A fitted model's guesses:

Calculations on a film of fcc Co (110) on Ca3AsN (110) with ML-r²SCAN+rVV10 with HSE06 band edges (remark: this method failed a lab check) yield an n-type SBH of 1.03 eV.

With ML-r²SCAN with hybrid band edges, we obtain for amorphous Zr0.8Y0.2O1.9 deposited on SiGe (remark: a learned potential made the glass; this method failed a lab check) a conduction-edge offset (Zr0.8Y0.2O1.9 relative to SiGe) of 1.64 eV.

Calculations on the (103) surface of Ca2Y2MgGa in I4mm with ML-DFT (r2SCAN) yield a work function φ of 3.05 eV.

With ML-r²SCAN+D3, we obtain for melt-quenched amorphous Ge43Si9S21Se27 (remark: a learned potential made the glass) a predicted energy gap excluding band tails of 1.54 eV.

Calculations on amorphous HfO2 covered by Ru3Sr, with 7 O/nm² at the interface with ML-DFT (r2SCAN) (remark: a learned potential made the glass; this method failed a lab check) yield an effective work function (EWF) of 3.69 eV.

With ML-DFT (r2SCAN), we obtain for Mn2Si4O11 in P-1 a predicted energy gap of 1.97 eV.

With ML-DFT (r2SCAN), we obtain for orthorhombic Mg3CuAu2 in Cmmm, #65 a modulus of elasticity in shear of 34.2 GPa.

With ML-DFT (r2SCAN), we obtain for hexagonal AlHf3N5 in P63/mmc, #194 a modulus of elasticity in shear of 84 GPa.

With ML-HSE06+SOC, we obtain for the junction between Ga0.5625In0.4375As and Hg0.5Zn0.1875Mg0.3125S0.1875Se0.8125, coherently strained to (001)-oriented AlAs (remark: this method failed a lab check) a CBO (Hg0.5Zn0.1875Mg0.3125S0.1875Se0.8125 − In0.4375Ga0.5625As) of -0.37 eV.

With an ML model of a learned potential, we obtain for amorphous As66Ta21Ti13 oxynitride with 19% N a density (d) of 4.78 g/cm³.

With ML-DFT (r2SCAN), we obtain for trigonal SrMgZnTeO6 in P-3, #147 a modulus of elasticity in shear of 49 GPa.

With ML-DFT (r2SCAN), we obtain for orthorhombic HfRhPdPt in Pmmm, #47 an incompressibility of 228 GPa.

Calculations on monoclinic Cu3Si4O10(OH)2 in C2/c, #15 with ML-hybrid DFT (HSE06) yield a predicted energy gap of 4.32 eV.

With ML-r²SCAN+rVV10, we obtain for triclinic Sr2SnC3 in P-1, #2 a predicted energy gap of 0.00 eV.

With ML-hybrid DFT (HSE06), we obtain for Ca2(BO3)Cl in P21/c a predicted energy gap of 6.27 eV.

Calculations on Mg on Cd's site in Sr2MgCdAs2Se in P63mc with ML-hybrid DFT (HSE06) (remark: further charges may be stable) yield a (+/0) charge transition level above the VBM of 0.01 eV.